Estimated by a model fitted to DFT

1. alpha-Al2O3 (R-3c, No. 167), Be_Al-Cl_O pair: surrogate HSE06 (remark: shallow levels aren't counted) transition level above valence band (+1/0) 0.83 eV
2. ZnO, F_O-Zn_i pair: ML-predicted HSE06 binding energy (positive if they attract) (between neutral defects) -0.36 eV
3. m-ZrO2, In_Zr-Ti_Zr pair: ML-estimated HSE06 (remark: shallow levels aren't counted) transition level above valence band (0/-1) 0.67 eV
4. BN (F-43m), P on B's site next to Sc on B's site: estimated HSE06 (remark: shallow levels aren't counted) transition level above valence band (+2/0) 4.17 eV